Estimated by a model fitted to DFT

3C-SiC, +2 state of diffusing Mo interstitials by estimated r2SCAN => rate-limiting migration barrier 2.58 eV
CaF2 [Fm-3m], Sn on Ca moving with a neighbouring V_Ca with charge 0, fluorite-type by surrogate r2SCAN => hopping barrier for long-range diffusion 2.43 eV
wurtzite GaN, B on interstitial sites with charge -1 by ML-predicted HSE06 => energy barrier for diffusion (excluding formation) 1.69 eV
In2O3, interstitially diffusing B, q = +1, bixbyite by ML-predicted r2SCAN => kinetic barrier to long-range diffusion 1.76 eV
Au [Fm-3m], In migration by the vacancy mechanism, fcc, on Au's site, paired with a vacancy of Au by surrogate r2SCAN => migration barrier 0.79 eV
BN, Pd interstitial, q = +2, hexagonal by surrogate r2SCAN => hopping barrier for long-range diffusion 0.34 eV
HfSiO4 [I41/amd], N migration by the interstitial mechanism, zircon-type, charge -1 by ML-estimated r2SCAN => energy barrier for diffusion (excluding formation) 1.21 eV
Ge, O on the Ge site paired with a Ge vacancy, q = +1, diamond-cubic by ML-r2SCAN => migration enthalpy 1.35 eV
HfO2 [P21/c], Be_Hf bound to a nearest-neighbour Hf vacancy carrying total charge -6, monoclinic by estimated r2SCAN => migration barrier 2.09 eV
GaSb [F-43m], Zr migration by the interstitial mechanism, zinc-blende, charge 0 by ML-predicted HSE06 => migration barrier 1.41 eV
Y3Al5O12 [Ia-3d], Zr migration by the interstitial mechanism, garnet, charge +4 by ML-r2SCAN => migration barrier 1.52 eV
zinc-blende GaAs, Cl_As + V_As complex in charge state +3 by estimated r2SCAN => migration energy 2.31 eV